README: all listed values are machine-learned estimates of what the stated method would give and should not be cited as calculations or measurements. Some random noise has been added.

Method: ML-estimated HSE06 hybrid DFT; property: trap binding energy (last interstitial only, all species neutral, positive if trapped); structure: nitrogen at an interstitial site held at a cluster of two Be substituted next to a vacancy in diamond-cubic Ge (Fd-3m); value: about 4.03 eV.
ML-estimated r2SCAN meta-GGA | an interface between Ca5Ge3 and Si(001) containing lithium at an interstitial site (remark: an idealized interface) | segregation energy (negative when the best interface site is more stable than a site inside the semiconductor) | -0.10 eV
For the complex binding energy (neutral defects, > 0 is attractive) for P on N's site next to Te on N's site in wurtzite AlN (P63mc), the ML-estimated HSE06 hybrid DFT value is about 0.7 eV.
If ML-estimated r2SCAN meta-GGA is used for an interface holding silicon at a dose of 3.4e14 cm^-2 between Sn(100) and rock salt-type KCl(001) (remark: not checked against measurements), the resulting interfacial work of separation is 0.0 J/m2.
Based on ML-estimated r2SCAN meta-GGA, the dopant segregation energy (positive if the dopant prefers the semiconductor interior to every interface site) for the zinc interstitial at the interface between Ta2AlC (MAX phase) and Si(001) (remark: an idealized interface) is estimated at -1.9 eV.
